According to ML-HSE06, C$_{20}$H$_{16}$MnN$_{6}$O$_{10}$ (space group P$\bar{1}$) has an estimated energy band gap of 2.73 eV.
According to ML-GW (G₀W₀@r2SCAN), AgCuSb$_{2}$Se$_{4}$ (space group C2/c) has an estimated energy band gap of 1.00 eV.
According to ML-HSE06, AcPaC2 (space group R-3m) has an estimated energy band gap of 0.00 eV.
At the ML-HSE06 level, Cd(SeH)Cl (space group P6$_{3}$mc) shows an estimated energy band gap of 2.92 eV.